{"compound": "Be2GeSb4Si", "space_group": "I-4", "method": "ML-HSE06", "predicted direct gap E_g^dir [eV]": 1.00}